| formula | theory | remark | predicted Tauc gap [eV] |
|---|---|---|---|
| glassy Si₀.₅₅Nb₀.₄₁Ca₀.₀₄O₀.₇₀₅N₀.₉₇₃ | ML-r2SCAN with HSE06's shift | a learned potential made the glass; this method failed a lab check | 3.19 |
| amorphous La72Ni23Si5 oxide | ML-r2SCAN with HSE06's shift | a learned potential made the glass; this method failed a lab check | 4.33 |
| amorphous Al63Si29B8 oxide | ML-r2SCAN with HSE06's shift | a learned potential made the glass; this method failed a lab check | 6.12 |
| glassy Ge₅₈Si₂₃Se₁₉ | ML-r2SCAN with HSE06's shift | a learned potential made the glass; this method failed a lab check | 0.75 |
| glassy Mg₁₃Se₆S₈₁ | ML-r2SCAN with HSE06's shift | a learned potential made the glass; this method failed a lab check | 2.35 |
| glassy Hf₀.₅₉Y₀.₂₈Si₀.₁₃O₁.₀₉N₀.₅₁₃ | ML-r2SCAN with HSE06's shift | a learned potential made the glass; this method failed a lab check | 3.78 |
| glassy Si₀.₄₂Al₀.₂₃Ba₀.₂₃Sr₀.₁₂O₀.₆₁₄N₀.₆₁₄ | ML-r2SCAN with HSE06's shift | a learned potential made the glass; this method failed a lab check | 3.93 |
| amorphous La49Cu24Ga16Sc11 oxide | ML-r2SCAN with HSE06's shift | a learned potential made the glass; this method failed a lab check | 4.10 |
| amorphous Zr47Ta34Al19 oxide | ML-r2SCAN with HSE06's shift | a learned potential made the glass; this method failed a lab check | 4.91 |
| glassy 51.1ZrO₂·35.2SiO₂·13.6Y₂O₃ | ML-r2SCAN with HSE06's shift | a learned potential made the glass; this method failed a lab check | 5.46 |
| glassy Ge₁₁Te₁₅Se₆₆S₈ | ML-r2SCAN with HSE06's shift | a learned potential made the glass; this method failed a lab check | 1.29 |
| glassy Al₀.₅₉Si₀.₂₃Zr₀.₁₈O₀.₆₈₂N₀.₆₈₂ | ML-r2SCAN with HSE06's shift | a learned potential made the glass; this method failed a lab check | 3.86 |
| glassy Si₀.₅₉Ba₀.₄₁O₀.₉₆₈N₀.₄₁₅ | ML-r2SCAN with HSE06's shift | a learned potential made the glass; this method failed a lab check | 4.48 |
| amorphous In43W24Sn20Mg13 oxide | ML-r2SCAN with HSE06's shift | a learned potential made the glass; this method failed a lab check | 3.59 |
| amorphous Si59Al41 oxynitride with 32% N | ML-r2SCAN with HSE06's shift | a learned potential made the glass; this method failed a lab check | 5.45 |
| glassy 73.8HfO₂·19.3ZrO₂·7Ta₂O₅ | ML-r2SCAN with HSE06's shift | a learned potential made the glass; this method failed a lab check | 5.03 |
| glassy Si₀.₈₂Al₀.₁₈O₁.₁₄₁N₀.₅₁₃ | ML-r2SCAN with HSE06's shift | a learned potential made the glass; this method failed a lab check | 5.60 |
| glassy 45Al₂O₃·21.7La₂O₃·33.3ZrO₂ | ML-r2SCAN with HSE06's shift | a learned potential made the glass; this method failed a lab check | 5.64 |
| amorphous In31As24Se45 | ML-r2SCAN with HSE06's shift | a learned potential made the glass; this method failed a lab check | 1.06 |
| glassy Al₀.₈Si₀.₁₃B₀.₀₇O₀.₉₈₈N₀.₃₈₄ | ML-r2SCAN with HSE06's shift | a learned potential made the glass; this method failed a lab check | 5.02 |
| glassy Ag₁₈Ti₁₇Se₁₃S₅₂ | ML-r2SCAN with HSE06's shift | a learned potential made the glass; this method failed a lab check | 1.40 |
| glassy 50.4Ta₂O₅·36.1SiO₂·13.5TiO₂ | ML-r2SCAN with HSE06's shift | a learned potential made the glass; this method failed a lab check | 4.66 |
| amorphous Si41N25B18Zr16 oxynitride with 18% N | ML-r2SCAN with HSE06's shift | a learned potential made the glass; this method failed a lab check | 4.28 |
| glassy Si₆As₄₀Sb₂₉Se₂₅ | ML-r2SCAN with HSE06's shift | a learned potential made the glass; this method failed a lab check | 0.67 |
| glassy 50SiO₂·37GeO₂·13SrO | ML-r2SCAN with HSE06's shift | a learned potential made the glass; this method failed a lab check | 5.38 |
| amorphous Zr56Si44 oxide | ML-r2SCAN with HSE06's shift | a learned potential made the glass; this method failed a lab check | 5.47 |
| amorphous Zr72Mo28 oxynitride with 39% N | ML-r2SCAN with HSE06's shift | a learned potential made the glass; this method failed a lab check | 3.03 |
| amorphous B64Si20Ta11Sr5 oxide | ML-r2SCAN with HSE06's shift | a learned potential made the glass; this method failed a lab check | 5.60 |
| amorphous Ti81N13Mo6 oxide | ML-r2SCAN with HSE06's shift | a learned potential made the glass; this method failed a lab check | 3.85 |
| glassy Sn₂₇Si₃₄Se₃₉ | ML-r2SCAN with HSE06's shift | a learned potential made the glass; this method failed a lab check | 0.89 |
| glassy Al₀.₄₇Hf₀.₂₅Zr₀.₂₁Y₀.₀₇O₁.₄₃₆N₀.₁₉₆ | ML-r2SCAN with HSE06's shift | a learned potential made the glass; this method failed a lab check | 4.40 |
| glassy Nb₄₄Ti₁₇Se₃₉ | ML-r2SCAN with HSE06's shift | a learned potential made the glass; this method failed a lab check | 2.50 |